To the reader: each result here is what a machine-learned model estimates the named functional would give, not a calculation or measurement. Some random noise has been added.

We report the estimated DFT-r2SCAN dopant segregation energy (best interface site relative to the semiconductor interior, negative if the interface is preferred) for an extra B atom between lattice sites where Ir meets SiGe(110) (remark: an idealized interface) as about -2.3 eV.
Within the estimated DFT-r2SCAN approximation, the minimum segregation energy (interface minus semiconductor interior, at the most favourable site) for a single vanadium interstitial where Rh meets Si(111) (remark: an idealized interface) takes the value -1.7 eV.
Here the interfacial segregation energy for the NbCr2/Si(111) interface with an interstitial W atom (remark: an idealized interface) is given by estimated DFT-r2SCAN as -2.2 eV.
Question: For an interface between RuO2 (rutile type) and Si(110) containing a single C atom replacing Si (remark: an idealized interface), what is the segregation energy (energy change on moving the dopant from inside the semiconductor to its most stable interface site) in estimated DFT-r2SCAN? Answer: -0.2 eV.
